| Crystal | Method | Remark | Density [g/cm³] |
|---|---|---|---|
| a-Co56B36Fe8 | ML-r2SCAN meta-GGA | a learned potential made the glass | 7.77 |
| melt-quenched amorphous Ge44Ag33S14Te9 | ML-r2SCAN+rVV10 | a learned potential made the glass | 6.39 |